ML estimates for real and hypothetical materials (not calculations).

## Sr8FeCoO12 (space group R-3c)
ML-r2SCAN+U and HSE06 results
ε_∞: 4.53

## K2YO4H4Cl (space group P4/nmm, no. 129)
ML-r²SCAN results
ε_∞: 2.57

## VGaO4 (space group C2/m, no. 12)
ML-HSE results
ε_∞: 4.65

## Ga2SeS2 (space group Imm2, no. 44)
ML-r2SCAN and PBEsol results
ε_∞: 6.38